LaPbSbO6 (P312, No. 149); ML-GW (G0W0 from r²SCAN); predicted VBM–CBM gap 4.1 eV
K4Ta3NbO12 (R-3m, No. 166); ML-HSE06; predicted VBM–CBM gap 3.5 eV
LiZnGe3 (Pnma); ML-HSE06+D3; predicted VBM–CBM gap 0.0 eV
Ca2RhCuO4 (Cmce, No. 64); ML-HSE06; predicted VBM–CBM gap 2.3 eV
AgP2 (P43212, No. 96); ML-evGW0; predicted VBM–CBM gap 1.8 eV
BaUZrS6 (P-31c, No. 163); ML-HSE06; predicted VBM–CBM gap 2.2 eV
Ni3MnSe8 (R-3m, No. 166); ML-HSE06; predicted VBM–CBM gap 0.0 eV
LaYTa2O8 (C2, No. 5); ML-HSE06; predicted VBM–CBM gap 5.7 eV
LiTaSiO5 (P21/c, No. 14); ML-HSE06; predicted VBM–CBM gap 5.6 eV
CaNdMgSbO6 (Pc, No. 7); ML-HSE06 (remark: 4f levels left out); predicted VBM–CBM gap 5.7 eV
Zn3Ni36MnS40 (P-1, No. 2); ML-HSE06; predicted VBM–CBM gap 0.9 eV
Sr2Nb2O7 (C2/m, No. 12); ML-GW (G0W0 from r²SCAN); predicted VBM–CBM gap 6.8 eV